# Machine-learning estimates for materials that may not exist (not simulated directly)

ML-r2SCAN with HSE06 band edges run on ScSe2 (space group C2/m), F on Se's site, in the growth that favours it most (remark: further charges may be stable) finished: formation energy with the Fermi level at midgap = 1.15 eV